Read every value below as a machine-learned estimate of what the stated method would give, not as a calculation or measurement. Some random noise has been added.

Surrogate DFT (r2SCAN) relaxed separation work for the interface between molybdenum(110) and tetragonal zirconia-structured hafnium oxide (101) containing hydrogen at a coverage of 0.11 ML (remark: not checked against measurements): about 1.22 J/m².
As for an overlayer of calcium(001) on WC-terminated ditungsten carbide (110) with zirconium at a coverage of 0.38 ML at the buried interface (remark: this method has passed no lab check, and failed one on pairs that react), the relaxed adhesion energy (work per area to split the interface, minimized over which surface keeps the impurity) with surrogate r²SCAN+rVV10 comes out at 2.36 J/m².
The work of separation after relaxation obtained with surrogate DFT (r2SCAN) for molybdenum(110) in contact with quartz-structured silica(0001) across an interface containing a sheet density of 4.9e14 nitrogen atoms per cm² (remark: not checked against measurements) is 0.2 J/m².
The impurity-modified work of separation for ditungsten boride (101) coated with AgMg(110), with 3.3 atoms of titanium per square nanometre at the boundary (remark: this method has passed no lab check, and failed one on pairs that react), according to surrogate r²SCAN+rVV10, is 2.8 J/m².
In the surrogate r²SCAN+rVV10 description of antimony(0001) on scandium oxide (110) with a sheet density of 2.9e14 boron atoms per cm² trapped beneath the film (remark: this method failed a lab check: a work of adhesion's change between two substrates), the relaxed separation work is 0.8 J/m².
As for the platinum(111)/Pt-terminated PtCoO₂(0001) junction incorporating chromium at a dose of 1.3e15 cm^-2 (remark: not checked against measurements), the impurity-modified work of separation with surrogate DFT (r2SCAN) comes out at 4.84 J/m².
Using surrogate r²SCAN+rVV10, we find that the relaxed separation work for titanium nitride (001) on C49-structured titanium disilicide (001) with oxygen at an areal density of 10.5 nm^-2 trapped beneath the film (remark: this method has passed no lab check, and failed one on pairs that react) is about 1.29 J/m².
Based on surrogate DFT (r2SCAN), the work of separation after relaxation for a layer of gold(001) on a substrate of magnesium oxide (001) with a sheet density of 3.8e14 fluorine atoms per cm² sandwiched between them (remark: not checked against measurements) is estimated at 0.57 J/m².
The surrogate DFT (r2SCAN) number for the work of separation (relaxed separated slabs minus the joined interface, per unit area, with the impurity on its preferred side) of a layer of bismuth(0001) on a substrate of palladium silicide (10-11) with zirconium at 1.12 monolayer coverage sandwiched between them (remark: not checked against measurements) is 1.76 J/m².
Surrogate r²SCAN+rVV10 puts the work of separation (relaxed, with the impurity staying on whichever surface gives the lower energy) for iron(110) in contact with Pt-terminated PtCoO₂(0001) across an interface containing sulfur at 0.25 monolayer coverage (remark: this method has passed no lab check, and failed one on pairs that react) at 3.6 J/m².
Note that the surrogate r²SCAN+rVV10 separation energy per unit area (after relaxation, impurity kept on the side that minimizes the energy) for tin(100) on Co-terminated cobalt monosilicide (111) with chlorine at a coverage of 1.29 ML trapped beneath the film (remark: this method has passed no lab check, and failed one on pairs that react) is 1.2 J/m².
The entry for molybdenum(110) bonded to C-terminated ditungsten carbide (110) with an amount of nitrogen equivalent to 0.67 ML in between (remark: this method has passed no lab check, and failed one on pairs that react) records the surrogate r²SCAN+rVV10 work of separation (relaxed separated slabs minus the joined interface, per unit area, with the impurity on its preferred side) as 2.8 J/m².
For gold(001) on Ru-terminated ruthenium monosilicide (111) with 6.8 atoms of oxygen per square nanometre where the two meet (remark: this method has passed no lab check, and failed one on pairs that react), the separation energy per unit area (after relaxation, impurity kept on the side that minimizes the energy) at the surrogate r²SCAN+rVV10 level of theory is 1.0 J/m².
For a layer of nickel monoaluminide (110) on a substrate of baddeleyite-structured hafnium oxide (111) with oxygen at 0.54 monolayer coverage sandwiched between them (remark: not checked against measurements), surrogate DFT (r2SCAN) gives the relaxed work of separation (impurity left on the energetically preferred surface) as 1.52 J/m².
Surrogate r²SCAN+rVV10 predicts the work of separation (relaxed, with the impurity staying on whichever surface gives the lower energy) for the platinum(111)/rutile-structured germanium dioxide (110) interface after the addition of carbon at a dose of 1.3e15 cm^-2 (remark: this method failed a lab check: a work of adhesion's change between two substrates) to be 1.1 J/m².
For thallium(0001)/baddeleyite-structured zirconia(-111) with 12.8 carbon atoms per square nanometre between film and substrate (remark: not checked against measurements), the interfacial work of separation (both surfaces relaxed, impurity retained by the one that binds it more strongly) expected from surrogate DFT (r2SCAN) is 0.0 J/m².
With surrogate DFT (r2SCAN), the work of separation after relaxation for molybdenum(110) in contact with BaO-terminated barium titanate (001) across an interface containing hydrogen impurities at 1.3e15 cm⁻² (remark: not checked against measurements) is 0.5 J/m².
